# ML estimates for known or invented materials

Compound & Space group & Case & Functional & Remark & Result \\
\hline
amorphous Ge91Zn9 oxide & - & - & ML-r2SCAN+rVV10 & a learned potential made the glass & Young's modulus 44.9 GPa \\
TlSnBi2Au5F28 & P21/c & - & ML-r²SCAN & - & electronic permittivity 2.91 \\
LaHf3P4 & R-3m & - & ML-r2SCAN, quasi-harmonic to first order & - & mean linear thermal expansion at 300 K by r2SCAN 8.2 10⁻⁶/K \\
Sn2SiS6 & C2/c & - & ML-r2SCAN+rVV10 & - & mean lattice thermal conductivity with one isotope of each element at 300 K by the Boltzmann equation in r2SCAN 0.78 W/(m K) \\
CaAg–O-terminated diamond(111) interface & - & - & ML-r²SCAN & - & interface energy -4.28 J/m² \\
ordered Ga0.5Al0.5Sb & P-4m2 & Mg-on-Ga substitution & ML-HSE06 & further charges may be stable & transition level above valence band (0/-1) 0.01 eV \\
TiCoB & I-4m2 & (1 1 0)-oriented surface & ML-r²SCAN & - & work function 3.90 eV \\
InGaN (In content 31.25%)/ZnO heterostructure, pseudomorphic on GaN(0001) & - & - & ML-HSE06+SOC & this method failed a lab check & hole barrier from the first layer into the second 0.25 eV \\
NaTa0.25Nb0.75O3/KNbO3 heterostructure, pseudomorphic on SrTiO3(001) & - & - & an ML model of a dielectric-dependent hybrid+SOC & this method failed a lab check & hole barrier from the first layer into the second -0.13 eV \\
amorphous Si84Hf8Al8 oxide & - & - & an ML model of a learned potential & - & density 2.55 g/cm³ \\
C5H9N2O8Y & C2221 & - & ML-r2SCAN and r2SCAN+rVV10 & - & static dielectric constant 5.30 \\
monolayer MoS2 on Fe(110) & - & - & ML-r2SCAN+rVV10 & - & unrelaxed work of separation 1.63 J/m² \\
In2O2(CN2) & P-3m1 & - & ML-r²SCAN & - & electronic permittivity 4.03 \\
Li6Pr2O7 & P-1 & (1-10) surface, from the bulk band edges & ML-HSE06 & 4f levels left out & ionization potential 5.13 eV \\
Tl2ZnO2 & C2/c & (1 1 1)-oriented surface & ML-r2SCAN+U & - & ionization potential 4.54 eV \\
Cu4Ti7S16 & R3m & - & ML-r2SCAN+rVV10, from the Fermi surface & - & mean plasma frequency 0.50 eV \\